formula, symmetry, theory, static εr
CaMgPO₄F, C2/c, ML-r2SCAN meta-GGA, 12.1
C18H18N4NiO6, P-1, ML-r²SCAN and r²SCAN+rVV10, 4.17